Compound; Symmetry; System; Theory; Result
(110)-oriented cubic sodium tetrathiophosphate surface; -; from the bulk band edges; ML-HSE06 hybrid DFT; E_vac − E_VBM 4.94 eV
tetragonal Zn₃Au₇Nb₂; I4/mmm; -; ML-r2SCAN meta-GGA; enthalpy of formation -0.17 eV per atom